crystal, space group, functional, elastic shear modulus [GPa]
Pd3La4Te8, "P-4m2, No. 115", ML-r2SCAN+rVV10, 28
PtNi4MnMg2N3, "P-6m2, No. 187", ML-r2SCAN+rVV10, 75
Pd5Fe3, "Cmmm, No. 65", ML-r2SCAN, 63
Ti3La4Ca2P6, "Immm, No. 71", ML-r2SCAN, 43
Sr2GdCr2RuO8, P4/mbm, ML-r2SCAN, 94
AlWP2S, "P-3m1, No. 164", ML-r2SCAN, 27
NiZnY4F2, "Pnma, No. 62", ML-r2SCAN, 32
TiSn2GeO6, "R3m, No. 160", ML-r2SCAN, 49
CrSnB2O6, "P-1, No. 2", ML-r2SCAN+U, 72
PbVO4, "P21212, No. 18", ML-r2SCAN, 35
Ti2LiCO2, "C2/m, No. 12", ML-r2SCAN, 119
In4Ag2Ba, "Cmmm, No. 65", ML-r2SCAN, 17
SnTiO3, "R-3, No. 148", ML-r2SCAN, 23
HgGa4As4Te, Cm, ML-r2SCAN, 36
HgBe3RbF9, "R3, No. 146", ML-r2SCAN, 13
Lu3Ge2, "P4/mbm, No. 127", ML-r2SCAN, 56